Machine-learning estimates, not calculations

- m-HfO2, S at a site normally held by O paired with an extra Cr atom between lattice sites at nearest-neighbour distance: ML-predicted HSE06 (remark: shallow levels aren't counted) +3/+2 ionization level above the VBM 2.03 eV
- α-Al2O3 in R-3c, Ti occupying one Al site and Li at a site normally held by Al on neighbouring sites: ML-estimated HSE06 (remark: shallow levels aren't counted) position of the -2/-3 level above the VBM 7.37 eV
- 4H-SiC in P63mc, Sn on C's site next to vanadium (V, which isn't a vacancy) on Si's site: estimated HSE06 (remark: shallow levels aren't counted) (0/-) defect level above the top of the valence band 2.21 eV
- wurtzite BeO, Li interstitial adjacent to one B atom in place of a host Be atom: ML-predicted HSE06 complex binding energy, B_Be(+1) + Li_i(+1) → B_Be–Li_i(+2) -0.75 eV
- HfZrO4 in Pc, Si at a site normally held by Hf with the Mg-on-Zr substitution as its nearest neighbour, an ordered alloy: ML-HSE06 binding energy with the Fermi level at the conduction band's bottom -0.22 eV
- β-Ga2O3, nearest-neighbor pair of interstitial Cl and Hf in place of one Ga atom: ML-estimated HSE06 association energy for Hf_Ga(+1) + Cl_i(+1) → Hf_Ga–Cl_i(+2) -0.22 eV
- Si-I, interstitial H next to interstitial Si: surrogate HSE06 binding energy for all-neutral constituents 2.33 eV
- tungstenite (WS2) in P63/mmc, complex of F at a S site and substitutional Na on the W sublattice: ML-predicted HSE06 neutral-state association energy 2.93 eV
- GaSb in F-43m, Mn_int(0), zinc-blende: ML-HSE06 migration energy 0.35 eV
- B3 AlAs, Li on the Al site next to a S_As substitution: estimated HSE06 binding energy evaluated at the valence band's top 0.71 eV